Q: What does ML-r²SCAN+rVV10 give for Dy$_2$MgSc$_2$Se$_8$Sn (Pmm2, no. 25) (temperature: 300)?
A: The isotopically pure average lattice thermal conductivity at 300 K (r2SCAN, BTE) is 1.53 W/(m·K).

Q: What does ML-hybrid DFT (HSE06) give for Sb on Ge's site in ZnGeAsP (Cc) (remark: further charges may be stable)?
A: The (0/-) CTL above the VBM is 1.56 eV.

Task: estimate the ML-r²SCAN+rVV10 with HSE06 band edges result for a Rh (111) coating on BaWO$_4$ (001) (scheelite structure).
Answer: Schottky barrier height for electrons 2.36 eV

Task: estimate the ML-r²SCAN+D3 result for glassy As$_{47}$Ge$_8$Si$_4$S$_{30}$Te$_{11}$ (remark: a learned potential made the glass).
Answer: E$_{form}$ -0.04 eV/atom

Task: estimate the ML-DFT (r2SCAN) result for Ca2YVO6 (P21/c).
Answer: r2SCAN electronic dielectric constant 5.39

Q: What does ML-HSE06 with spin–orbit coupling give for the Si$_{1-x}$Ge$_x$ (x = 0.59375)/Zn$_{0.8125}$Mg$_{0.1875}$Se$_{0.8125}$Te$_{0.1875}$ interface, pseudomorphic on ZnS$_{0.4}$Te$_{0.6}$(110) (remark: this method failed a lab check)?
A: The CBO (Zn$_{0.8125}$Mg$_{0.1875}$Se$_{0.8125}$Te$_{0.1875}$ − Si$_{0.40625}$Ge$_{0.59375}$) is 0.37 eV.

Task: estimate the ML-r²SCAN+U result for F$_4$IK (I4/mcm, no. 140) (remark: without LO-TO splitting).
Answer: maximum zone-center phonon frequency (no LO-TO splitting) 510 1/cm

Task: estimate the ML-r²SCAN+rVV10 result for F$_7$LiO$_4$Re$_2$ (P3, no. 143).
Answer: estimated band-gap energy 3.93 eV

Task: estimate the ML-r²SCAN with hybrid band edges result for amorphous Ho0.5Zr0.5O1.5N0.17 on GaN (remark: a learned potential made the glass; this method failed a lab check; 4f levels left out).
Answer: conduction band offset (Ho$_{0.5}$Zr$_{0.5}$O$_{1.5}$N$_{0.17}$ relative to GaN) 1.31 eV

Task: estimate the ML-r²SCAN+rVV10 result for amorphous Al50Si47Y3 oxynitride with 50% N (remark: a learned potential made the glass).
Answer: Young's modulus 181 GPa

Task: estimate the ML-hybrid DFT (HSE06) result for BiO$_3$PbRb (P2$_1$/m, no. 11).
Answer: estimated band-gap energy 2.78 eV

Task: estimate the ML-RPBE result for the (101) face of BBe$_9$OsPd$_2$ (Ima2, no. 46).
Answer: oxygen adsorption energy calculated with the RPBE functional -1.89 eV

Q: What does ML-hybrid DFT (HSE06) give for Hf$_3$Na$_6$O$_{14}$TiW (Imm2, no. 44)?
A: The formation enthalpy is -2.70 eV/atom.

Q: What does ML-r²SCAN+rVV10 give for orthorhombic AlInN$_2$ (010) [wurtzite (10-10)] deposited on tetragonal SrTiN$_2$ (001), lattice match 2 (remark: this method failed a lab check)?
A: The work of separation (WoS) is 1.29 J/m^2.

Q: What does ML-r²SCAN+U give for Ni$_2$O$_4$Si (Pmma, no. 51) (remark: without LO-TO splitting)?
A: The maximum zone-center phonon frequency (no LO-TO splitting) is 963 1/cm.

Task: estimate the ML-r²SCAN+U result for K2FeTiO4 (Pca21).
Answer: conduction-band effective mass 1.07 m₀